Neural-network predictions for possibly hypothetical materials (not simulated directly)

crystal  symmetry  method  mean electron effective mass [electron masses]
SrAu2(WO4)4  Fddd  ML-DFT-r2SCAN  2.54
Tl2SiTeO6  No. 163  ML-r2SCAN+rVV10  0.72
ZrCu2KCl8  No. 8  ML-r2SCAN+U+rVV10  10.8
GeBr2Cl2  F-43m  ML-r2SCAN+rVV10  0.62
SrHgF4  C2/m  ML-DFT-r2SCAN  0.63
FrUCl6  R-3m  ML-r2SCAN+U+rVV10  8.4
SnSr2K4P4  No. 9  ML-r2SCAN+rVV10  0.29
Co8Sc3YLi4Te5S15  No. 36  ML-DFT-r2SCAN  1.76
Ag2Li3As4S2O19  No. 1  ML-r2SCAN+rVV10  10.2
GaAlSrTe4  No. 5  ML-r2SCAN+rVV10  0.35
zinc pyrovanadate  No. 2  ML-DFT-r2SCAN  5.8
ZnRb2PH  No. 11  ML-r2SCAN+rVV10  0.58
AgSr3HBrF3  No. 20  ML-DFT-r2SCAN  0.77
WRbKBr4O2  No. 12  ML-r2SCAN+U+rVV10  2.31
rubidium arsenide  No. 194  ML-r2SCAN+rVV10  0.153
MgBiLiBr6  No. 149  ML-r2SCAN+rVV10  0.85
BAl3O6  No. 2  ML-DFT-r2SCAN  0.46
Li8TeCl6  No. 225  ML-r2SCAN+rVV10  0.59
rhombohedral perovskite mercury titanate  No. 161  ML-DFT-r2SCAN  0.50
Ca3Po2Se5O20  No. 38  ML-DFT-r2SCAN  2.00
P2Cd2O5  No. 62  ML-DFT-r2SCAN  0.85
Ag3Li9As4  No. 121  ML-r2SCAN+rVV10  0.216
Bi2CdF8  No. 12  ML-DFT-r2SCAN  1.17
BeMgTe2  No. 156  ML-r2SCAN+rVV10  0.42
Sc3NaCl8  No. 12  ML-r2SCAN+rVV10  3.5
K2NpPuS4  P2/m  ML-r2SCAN+rVV10  7.7
Gd2Cl3  C2/m  ML-r2SCAN+rVV10  4.5
Y11La5O24  No. 1  ML-DFT-r2SCAN  0.65
RbScSi2O6  P-1  ML-DFT-r2SCAN  2.59
RbNa2InBr6  R3  ML-r2SCAN+rVV10  0.84
C24H16Au2N8Pt  Pnma  ML-r2SCAN+rVV10  1.86
RbAlTe2O6  No. 62  ML-DFT-r2SCAN  1.56